Machine-learning estimates, not calculations

Crystal; Functional; Remark; Work of separation [J/m²]
film of HfMo2 (111) (Fd-3m) on CdCl2 (0001) (R-3m); estimated r²SCAN+rVV10; this method failed a lab check: work of separation; 1.19
film of PtTe (0001) (R-3m) on BaS3 (001) (P-421m); estimated r²SCAN+rVV10; this method failed a lab check: work of separation; 0.27
P63/mmc Mg(10-10) on R-3m Bi2Se3(0001); estimated r²SCAN+rVV10; this method failed a lab check: work of separation; 1.1
film of TaB (010) (Cmcm) on Ti4O5 (001) (I4/m); estimated r²SCAN+rVV10; -; 3.56
Cu3Au (111)/BeO (10−10) interface; estimated r²SCAN+rVV10; this method failed a lab check: a work of adhesion's change between two substrates; 0.64
film of Cu6Sn5 (001) (C2/c) on CoSi2 (110) (Fm-3m); estimated r²SCAN+rVV10; -; 2.38
Pm-3m LaMg(100) on P-6m2 WC(10-10); estimated r²SCAN+rVV10; -; 3.92
film of DyH2 (110) (Fm-3m) on Co2Si (100) (Pnma); estimated r²SCAN+rVV10; -; 3
film of Ga2AsP (112) (P-4m2) [zincblende (110)] on Ga2Se3 (010) (Cc); estimated r²SCAN+rVV10; -; 1.32
film of Sb2Te3 (0001) (R-3m) on PdP2O6 (210) (Pmna); estimated r²SCAN+rVV10; -; 0.6
P63/mmc Nb2GaC(0001) on R-3 Mo3Te4(11-20); estimated r²SCAN+rVV10; -; 2.2
film of TaMoN (001) (P4/nmm) on TiTc (111) (Pm-3m); estimated r²SCAN+rVV10; -; 3.09
film of CoSn (10-10) (P6/mmm) on InI (111) (Cmcm); estimated r²SCAN+rVV10; this method failed a lab check: work of separation; 1.15
F-43m GaSb(110) on P63/mmc BaAgP(10-10); estimated r²SCAN+rVV10; -; 0.74
film of BaSnF6 (01-12) (R-3) on K2PtS2 (001) (Immm); estimated r²SCAN+rVV10; -; 0.38
film of TmTl (111) (Pm-3m) on ZrH2 (101) (I4/mmm); estimated r²SCAN+rVV10; -; 1.8
Pm-3m RbCaF3(110) on Pnma CaTiO3(001); estimated r²SCAN+rVV10; -; 1.02
Fm-3m Li2Te(111) on C2/c ZrMo2O8(20-1); estimated r²SCAN+rVV10; -; 0.7
film of Cu2ZnSiS4 (110) (Pmn21) on As2Te3 (100) (C2/m); estimated r²SCAN+rVV10; -; 0.29
film of Al (111) (Fm-3m) on Bi2Ir2O7 (110) (Fd-3m); estimated r²SCAN+rVV10; -; 4.26
film of NbC (100) (Fm-3m) on TbHg (111) (Pm-3m); estimated r²SCAN+rVV10; -; 2.22
film of ZrTe (10-11) (P-6m2) on Nb5Se4 (110) (I4/m); estimated r²SCAN+rVV10; -; 1.67
film of Sr2Nb5O9 (001) (P4/mmm) on ZrTe (10-10) (P-6m2); estimated r²SCAN+rVV10; -; 1.11
film of Y3Ge5 (001) (Fdd2) on PdAs2 (110) (Pa-3); estimated r²SCAN+rVV10; -; 1.89
Y(0001) on NbO(110) (niobium monoxide structure); estimated r²SCAN+rVV10; this method has passed no lab check, and failed one on pairs that react; 3.29
Pd (001)/MgTiO3 (10−14) interface; estimated r²SCAN+rVV10; this method failed a lab check: a work of adhesion's change between two substrates; 1.12
film of Nb3Te (111) (Pm-3n) on ThS2 (001) (Pnma); estimated r²SCAN+rVV10; this method failed a lab check: work of separation; 1.99
film of Hf2Si (101) (I4/mcm) on Zn (10-10) (P63/mmc); estimated r²SCAN+rVV10; -; 2.85
film of Ni (100) (Fm-3m) on Zr2Si (101) (I4/mcm); estimated r²SCAN+rVV10; -; 3.85
film of SrTl (100) (Pm-3m) on CaSe (100) (Fm-3m); estimated r²SCAN+rVV10; this method failed a lab check: work of separation; 0.81
P-3m1 TiTe2(0001) on P21/m HfTe3(001); estimated r²SCAN+rVV10; -; 0.28
film of Pt2Si3 (0001) (P63/mmc) on AgCd2GaS4 (010) (Pmn21); estimated r²SCAN+rVV10; this method failed a lab check: work of separation; 1.34